Machine-learning estimates, not calculations

P migration by the interstitial mechanism in Cu2O (space group Pn-3m) (cuprite, charge +1) was studied in surrogate r2SCAN meta-GGA, where its migration barrier equals 0.84 eV.
C diffusing interstitially in Al2O3 (space group C2/m) (θ-phase, charge state +4) was studied in ML-r2SCAN meta-GGA, where its migration barrier equals 1.71 eV.
Within ML-HSE06 hybrid DFT, La diffusing interstitially in SiC (space group P63mc) (4H, charge state +1) is found to have a migration barrier of 2.39 eV.
Bi diffusing interstitially in Sc2O3 (space group Ia-3) (bixbyite, charge state -1) was studied in estimated r2SCAN meta-GGA, where its migration barrier equals 1.57 eV.